Neural-network predictions for known or invented materials (not first-principles results)

With ML-r²SCAN, we obtain for perovskite cadmium metastannate a shear modulus G of 83 GPa.

Calculations on Ho$_{3}$AuC$_{3}$ (space group Pmma) with ML-r2SCAN+D4 yield a shear modulus G of 56 GPa.

With ML-r²SCAN, we obtain for YbW2Al4 (space group P2/c) a shear modulus G of 82 GPa.

With ML-r²SCAN, we obtain for Ca$_{3}$NF$_{3}$ (space group P2$_{1}$/m) a shear modulus G of 44.2 GPa.